Output of a DFT surrogate for known or invented materials (not simulated directly):

[ML-r2SCAN] Ti3Au/CdS (10-10) stack: specific interfacial energy = -0.49 J m⁻²
[ML-r2SCAN] PtSi/GaN (000-1) stack: specific interfacial energy = 1.09 J m⁻²
[ML-r2SCAN] In/SiGe (100) stack: specific interfacial energy = 0.52 J m⁻²
[ML-r2SCAN] GdB6/InGaP2 (110) stack: specific interfacial energy = 0.79 J m⁻²
[ML-r2SCAN] PtTe/F-terminated diamond (111) stack: specific interfacial energy = -4.89 J m⁻²
[ML-r2SCAN] Lu3Si5/AlN (000-1) stack: specific interfacial energy = 1.29 J m⁻²
[ML-r2SCAN] Sm/ZnO (0001) stack: specific interfacial energy = -7.10 J m⁻²
[ML-r2SCAN] Ni3Sn4 on SiGe(001): specific interfacial energy = 0.78 J m⁻²
[ML-r2SCAN] HfPt3/InGaAs2 (001) stack: specific interfacial energy = 1.18 J m⁻²
[ML-r2SCAN] YCu5/3C-SiC (110) stack: specific interfacial energy = 1.83 J m⁻²
[ML-r2SCAN] Sc2Pt/H-terminated diamond (100) stack: specific interfacial energy = 1.57 J m⁻²
[ML-r2SCAN] PtSn2/AlAs (110) stack: specific interfacial energy = 0.85 J m⁻²
[ML-r2SCAN] Ni3Ge on ZnTe(001): specific interfacial energy = 1.27 J m⁻²
[ML-r2SCAN] Fe3Pt on diamond(110): specific interfacial energy = 4.65 J m⁻²
[ML-r2SCAN] PdCu3/c-BN (001) stack: specific interfacial energy = 4.68 J m⁻²
[ML-r2SCAN] YRh2/InAs (110) stack: specific interfacial energy = 0.16 J m⁻²